According to ML-HSE06 + SOC, Zn0.5Mg0.5S0.5Se0.5/Al0.5625Ga0.4375As on AlAs0.625P0.375(001) (remark: this method failed a lab check) has an electron barrier from the first layer into the second layer of 0.15 eV. According to ML-HSE06 + SOC, an In<sub>0.9375</sub>Al<sub>0.0625</sub>As<sub>0.1875</sub>P<sub>0.8125</sub>/AlAs heterostructure, (001) orientation, at the in-plane lattice constant of InP (remark: this method failed a lab check) has an electron barrier from the first layer into the second layer of 0.34 eV. At the ML-HSE06 + SOC level, a Sn/Si<sub>1−x</sub>Ge<sub>x</sub> (x = 0.65625) heterostructure, (110) orientation, at the in-plane lattice constant of GaAs (remark: this method failed a lab check) shows an electron barrier from the first layer into the second layer of 0.21 eV. According to ML-HSE06 + SOC, an In<sub>0.1875</sub>Al<sub>0.125</sub>Ga<sub>0.6875</sub>As<sub>0.9375</sub>P<sub>0.0625</sub>/In<sub>0.125</sub>Al<sub>0.4375</sub>Ga<sub>0.4375</sub>P heterostructure, (001) orientation, at the in-plane lattice constant of InP (remark: this method failed a lab check) has an electron barrier from the first layer into the second layer of 0.21 eV. According to ML-HSE06 + SOC, a Hg<sub>0.1875</sub>Zn<sub>0.8125</sub>S<sub>0.8125</sub>Te<sub>0.1875</sub>/In<sub>0.0625</sub>Al<sub>0.625</sub>Ga<sub>0.3125</sub>As heterostructure, (001) orientation, at the in-plane lattice constant of Ge (remark: this method failed a lab check) has an electron barrier from the first layer into the second layer of 0.60 eV. According to ML-HSE06 + SOC, an Al<sub>x</sub>Ga<sub>1−x</sub>As (x = 0.4375)/Si<sub>1−x</sub>Ge<sub>x</sub> (x = 0.84375) heterostructure, (001) orientation, at the in-plane lattice constant of Si<sub>0.625</sub>Ge<sub>0.375</sub> (remark: this method failed a lab check) has an electron barrier from the first layer into the second layer of -0.13 eV. According to ML-HSE06 + SOC, a GaAs<sub>1−x</sub>P<sub>x</sub> (x = 0.3125)/Ge heterostructure, (001) orientation, at the in-plane lattice constant of Si (remark: this method failed a lab check) has an electron barrier from the first layer into the second layer of -0.07 eV. According to ML-HSE06 + SOC, Si0.71875Ge0.1875Sn0.09375/Si0.78125Ge0.21875 on Ge(110) (remark: this method failed a lab check) has an electron barrier from the first layer into the second layer of -0.10 eV.